Surrogate-model predictions

Task: estimate the surrogate r2SCAN+rVV10 result for orthorhombic Cu₃Ge (001) covered by tetragonal In (110).
Answer: ideal work of separation 1.69 J/m2

Task: estimate the surrogate r2SCAN+rVV10 result for tetragonal CuAlTe₂ (110) covered by cubic PtAs₂ (110).
Answer: ideal work of separation 1.31 J/m2

Task: estimate the surrogate r2SCAN+rVV10 result for Cr (110) deposited on FeB-structured HfSi (210) (remark: this method has passed no lab check, and failed one on pairs that react).
Answer: ideal work of separation 3.67 J/m2

Task: estimate the surrogate r2SCAN+rVV10 result for Cmcm TaB(010) on C2/c GdNbO4(110) (remark: this method failed a lab check: work of separation).
Answer: ideal work of separation 2.01 J/m2

Q: What does surrogate r2SCAN+rVV10 give for cubic RuTe₂ (111) covered by hexagonal Ti (0001) (remark: this method failed a lab check: work of separation)?
A: The ideal work of separation is 3.36 J/m2.

Task: estimate the surrogate r2SCAN+rVV10 result for cubic CaS (100) covered by cubic Ti₃AlN (110) (remark: this method failed a lab check: work of separation).
Answer: ideal work of separation 1.8 J/m2

Q: What does surrogate r2SCAN+rVV10 give for trigonal SrGeTeO₆ (0001) covered by orthorhombic SrSn (010) (remark: this method failed a lab check: work of separation)?
A: The ideal work of separation is 1.19 J/m2.

Q: What does surrogate r2SCAN+rVV10 give for Pm-3m Pd3Sn(111) on R-3m Sb(0001)?
A: The ideal work of separation is 1.32 J/m2.